MgBeO2 (I-42d), (102) surface
functional: ML-r2SCAN
adsorption energy of H by r2SCAN: 1.11 eV

orthorhombic Ni2SiAs (010) (Pbca)
functional: ML-RPBE
adsorption energy of Cl by RPBE: -0.69 eV

orthorhombic AlNi12B5 (010) (Immm)
functional: ML-RPBE
adsorption energy of Cl by RPBE: -1.40 eV

Al4GaTe3 (Amm2), (001) surface
functional: ML-RPBE
adsorption energy of N by RPBE: 0.27 eV